Estimated by a model fitted to DFT

At the surrogate r²SCAN+rVV10 level, Ta (110)/hexagonal CdSe (11-20) (remark: this method failed a lab check: work of separation) shows an interface separation energy of 2.14 J/m2.
According to surrogate r²SCAN+rVV10, LaTe (100)/β-W (100) has an interface separation energy of 2.12 J/m2.
At the surrogate r²SCAN+rVV10 level, a CuZn (110) coating on Ta-terminated TaN (0001) (tungsten carbide type) (remark: this method has passed no lab check, and failed one on pairs that react) shows a work of interfacial separation per unit area of 4.28 J/m2.
At the surrogate r²SCAN+rVV10 level, Mo<sub>2</sub>N (100)/TlBiS<sub>2</sub> (10-14) (remark: this method failed a lab check: work of separation) shows an interface separation energy of 2.03 J/m2.
According to surrogate r²SCAN+rVV10, WSi<sub>2</sub> (001)/NbGa<sub>3</sub> (001) has an interface separation energy of 3.18 J/m2.
At the surrogate r²SCAN+rVV10 level, a TiN (001) coating on calcite-type CaCO<sub>3</sub> (10−14) (remark: this method failed a lab check: a work of adhesion's change between two substrates) shows a work of interfacial separation per unit area of 0.77 J/m2.
According to surrogate r²SCAN+rVV10, Fd-3m HfW2(100) on Fm-3m Ar(111) (remark: this method failed a lab check: work of separation) has an interface separation energy of 0.28 J/m2.
At the surrogate r²SCAN+rVV10 level, In<sub>4</sub>Se<sub>3</sub> (100)/Rb<sub>2</sub>HgO<sub>2</sub> (101) shows an interface separation energy of 0.74 J/m2.